1. LuAu2Sn (Fm-3m): ML-r²SCAN unscreened plasma frequency 6.54 eV